Calculated results with some random noise added

| Crystal | Symmetry | Case | Theory | Remark | Result |
|---|---|---|---|---|---|
| α-Al2O3 | R-3c | interstitial H next to interstitial O | approximate HSE06 | - | binding energy (Hᵢ⁺ + Oᵢ²⁻ → (Hᵢ-Oᵢ)⁻, positive = bound) 1.98 eV |
| SiC | F-43m | vanadium migration by the interstitial mechanism, 3C, charge 0, unpaired electrons: 5 | approximate r2SCAN | In r2SCAN, at the highest saddle, a mostly filled level lies 0.13 eV above the host's conduction edge, so with that method's gap the defect may not hold this charge there; If the spin changes on the way, to 3 unpaired electrons, the barrier in r2SCAN could be as low as 2.88 eV; If the spin changes on the way, to 3 unpaired electrons, the barrier in HSE06 could be as low as 2.90 eV; If the spin changes on the way, to 1 unpaired electrons, the barrier in r2SCAN in the smaller cell could be as low as 3.09 eV | energy barrier for three-dimensional migration 3.58 eV |
| wurtzite GaN | P63mc | Al on Ga's site next to C on Ga's site | approximate HSE06 | - | binding energy (neutral pair from neutral constituents, positive = bound) -0.19 eV |
| o-HfO₂ | Pca2₁ | Al_Hf–Y_Hf complex | approximate HSE06 | the host may rearrange around Al_Hf–Y_Hf(+2); the host may rearrange around Al_Hf–Y_Hf(+1) | charge-state transition level (2+/+) under the CBM 5.68 eV |
| GeO2 | P3121 | P migration by the interstitial mechanism, α-quartz, charge +5 | approximate r2SCAN | - | barrier to migration in the [0 0 1] direction 2.58 eV |